Within ML-HSE06, a C atom occupying an O lattice site in ZrRbCsO$_{3}$ [#15] (remark: further charges may be stable) is found to have a donor level (+/0) above E$_{v}$ of 2.84 eV.
A Ba atom occupying a K lattice site in NaKTe [#62] was studied in ML-HSE06 (remark: further charges may be stable), where its donor level (+/0) above E$_{v}$ equals 2.88 eV.
Interstitial S in Mg4BeS5 [I-4m2] was studied in ML-r2SCAN with HSE06 band edges (remark: further charges may be stable), where its donor level (+/0) above E$_{v}$ equals 0.77 eV.
Within ML-HSE06, a Cl atom occupying an O lattice site in AuAgZn$_{4}$O$_{6}$ [#63] (remark: further charges may be stable) is found to have a donor level (+/0) above E$_{v}$ of 1.66 eV.
An Al atom occupying a Mg lattice site in Hg$_{3}$MgTe$_{4}$ [#215] was studied in ML-HSE06 (remark: further charges may be stable), where its donor level (+/0) above E$_{v}$ equals 0.78 eV.
Within ML-HSE06, a Ge atom occupying a P lattice site in VYKPO$_{7}$ [#40] (remark: further charges may be stable) is found to have a donor level (+/0) above E$_{v}$ of 0.75 eV.
Cd on the Fe site in Fe$_{9}$Cd$_{3}$O$_{16}$ [#6] was studied in ML-DD-RSH-CAM (remark: further charges may be stable), where its donor level (+/0) above E$_{v}$ equals 0.67 eV.
Within ML-HSE06, a Tb atom occupying a Mg lattice site in Ba$_{4}$MgS$_{5}$ [#156] (remark: further charges may be stable; 4f levels left out) is found to have a donor level (+/0) above E$_{v}$ of 2.85 eV.
V on Sc's site in ScGa7N8 [Cm] was studied in ML-r2SCAN with HSE06 band edges (remark: further charges may be stable), where its donor level (+/0) above E$_{v}$ equals 2.40 eV.
Within ML-DD-RSH-CAM, an Al atom occupying a Mg lattice site in Zn$_{3}$MgO$_{4}$ [#31] (remark: further charges may be stable) is found to have a donor level (+/0) above E$_{v}$ of 4.76 eV.
Within ML-HSE06, a La atom occupying a Hg lattice site in HgMgSi$_{2}$P$_{4}$ [#82] (remark: further charges may be stable) is found to have a donor level (+/0) above E$_{v}$ of 2.03 eV.
Mo on As's site in AgSnO(AsO4) [C2/c] was studied in ML-HSE06 (remark: further charges may be stable), where its donor level (+/0) above E$_{v}$ equals 2.02 eV.
Within ML-HSE06, an O atom occupying a N lattice site in SnMgN$_{2}$ [#122] (remark: further charges may be stable) is found to have a donor level (+/0) above E$_{v}$ of 2.18 eV.
Cu at an interstitial site in KHF$_{2}$ [#140] was studied in ML-DD-RSH-CAM (remark: further charges may be stable), where its donor level (+/0) above E$_{v}$ equals 8.97 eV.
Within ML-HSE06, an As monovacancy in SnBeAsP [#9] (remark: further charges may be stable) is found to have a donor level (+/0) above E$_{v}$ of 0.53 eV.
Within ML-HSE06, an As atom occupying a S lattice site in zincblende MgS (remark: further charges may be stable) is found to have a donor level (+/0) above E$_{v}$ of 1.31 eV.